Estimates from a network trained on simulations for real and hypothetical materials

We ran ML-r2SCAN on La₂Au₃Ga in Pmm2 and found that its plasmonic quality −ε1/ε2 at 633 nm is 0.5. When CaScS₂ in Fd3̄m is calculated with ML-r2SCAN, the plasmonic quality −ε1/ε2 at 633 nm is 0.3. We ran ML-r2SCAN on CaLa₁₄InSn₅Mo₆ in I4/mmm and found that its plasmonic quality −ε1/ε2 at 633 nm is 0.0. When Ti₂MoIr in P4/mmm is calculated with ML-r2SCAN, the plasmonic quality −ε1/ε2 at 633 nm is 0.0. We ran ML-r2SCAN on Ca₂Mg₃Zn in R3̄m and found that its plasmonic quality −ε1/ε2 at 633 nm is 2.5. We ran ML-r2SCAN on BaPd4SnP2 in P4/mmm and found that its plasmonic quality −ε1/ε2 at 633 nm is 0.6. When Ba₂Co₄MgIn₃ in I4/mmm is calculated with ML-r2SCAN, the plasmonic quality −ε1/ε2 at 633 nm is 0.2. When Ni₂Ag₁₅Mo₁₅ in P6̄m2 is calculated with ML-r2SCAN, the plasmonic quality −ε1/ε2 at 633 nm is 0.3. We ran ML-r2SCAN on AuAgSn2 in P4/mmm and found that its plasmonic quality −ε1/ε2 at 633 nm is 1.0. When RhPtMgIn in Pmmm is calculated with ML-r2SCAN, the plasmonic quality −ε1/ε2 at 633 nm is 0.2. When Mo5B2As in I4/mcm is calculated with ML-r2SCAN, the plasmonic quality −ε1/ε2 at 633 nm is 0.5. We ran ML-r2SCAN on Y₃Ho₃Sc₂Si₆ in Im3̄m and found that its plasmonic quality −ε1/ε2 at 633 nm is 0.0. When TiMn₄Al₈ in I4/mmm is calculated with ML-r2SCAN, the plasmonic quality −ε1/ε2 at 633 nm is 0.1. When CaAgIn in Pnma is calculated with ML-r2SCAN, the plasmonic quality −ε1/ε2 at 633 nm is 0.3. We ran ML-r2SCAN on Ba₆Sr₃Ga₂Sn₄ in P4mm and found that its plasmonic quality −ε1/ε2 at 633 nm is 0.0. When Zn2In3Cu5Ni10 in I4/mmm is calculated with ML-r2SCAN, the plasmonic quality −ε1/ε2 at 633 nm is 0.5.